These calculated values have been blurred a little, so none is exact.

The change in band lineup (Al0.5Ga0.5As minus GaAs) obtained with approximate r2SCAN for a substitutional B impurity (Al or Ga site) at the Al0.5Ga0.5As/GaAs(001) interface (1.56×10¹⁴ per cm²) is about 0.0 eV.
The approximate HSE06 functional places the binding energy of the complex (EF at midgap, positive = bound) for a carbon–carbon defect pair (C(N)–C(N)) in wurtzite gallium(III) nitride at -0.20 eV.
Approximate HSE06 predicts the binding energy of the complex (neutral pair from neutral constituents, positive = bound) for Be on Ga's site next to Be on Ga's site in wurtzite GaN (P63mc) to be about 0.60 eV.
Entry for migration of the helium interstitial in diamond-cubic carbon (neutral charge state): approximate HSE06 E_mig for 3D diffusion = about 2.5 eV.
As for monolayer WS2 stacked on monolayer GaS (remark: this method failed a lab check: barrier for holes), the valence band offset ΔEv (positive if lower in WS2) with approximate r²SCAN+rVV10 with HSE06 band edges comes out at -0.76 eV.
If approximate r2SCAN is used for a fluorine–niobium defect pair (F(O)–Nb(Hf)) in baddeleyite-type hafnium dioxide, the resulting E(d = 3.73 Å) − E(nearest pair) for q = +2 (lowest found) is about 0.0 eV.
Evaluating the metastable (7+/6+) transition level above the valence band for C on O's site next to Cl on O's site in monoclinic ZrO2 (P21/c) (remark: the host may rearrange around C_O–Cl_O(+7); C_O–Cl_O(+7) may not be converged; a level of C_O–Cl_O may be missing) with approximate HSE06 gives about 2.77 eV.
For a beryllium–vacancy defect pair (Be(B)–V(N)) in zinc-blende boron nitride, the (0/1−) acceptor level above the valence band expected from approximate r2SCAN is about 4.59 eV.
For reference, the approximate r²SCAN+rVV10 with HSE06 band edges valence band offset ΔEv (positive if lower in HfSiO4) for R-3m YOF(0001) on I41/amd HfSiO4(100) is 1.10 eV.
The E_seg (relative to bulk GaN) that approximate r2SCAN assigns to a substitutional Cd impurity (Al or Ga site) at the AlN/GaN(0001) interface (2.85×10¹⁴ per cm²) is about -0.04 eV.
Approximate HSE06 binding energy of the complex (neutral pair from neutral constituents, positive = bound) for a carbon–nitrogen defect pair (C(O)–N(O)) in monoclinic zirconium oxide (remark: a level of C_O–N_O may be missing): 2.6 eV.
With the approximate r2SCAN functional, the free energy change per solute atom on segregation from the bulk to grain boundaries for Co alloyed with Ni (T = 400 K) works out to -0.17 eV.
At the approximate r²SCAN+rVV10 with HSE06 band edges level, the φBp for a bcc Nb (110) contact on hexagonal BN (0001) (remark: this method failed a lab check: a barrier's change between two metals on one substrate) is about 3.5 eV.
The conduction band offset ΔEc (positive if lower in BaAu2P4) that approximate r²SCAN+rVV10 with HSE06 band edges assigns to Fm-3m MgS(100) on Fddd BaAu2P4(111) is 1.4 eV.
According to approximate PBE0, the binding energy of the complex ((F(O)–V(Ge))^{3-} formed from F(O)^{1-} + V(Ge)^{2-}, positive = bound) for a fluorine–vacancy defect pair (F(O)–V(Ge)) in hexagonal germanium oxide (remark: F_O–v_Ge(-3) may not be converged; F_O–v_Ge can rearrange into a lower defect; v_Ge can rearrange into a lower defect) equals 3.73 eV.
The approximate r2SCAN value of the metastable (0/1−) acceptor level above the valence band for Al on Hf's site next to S on O's site in monoclinic HfO2 (P21/c) (remark: a level of Al_Hf–S_O may be missing) is about 1.5 eV.
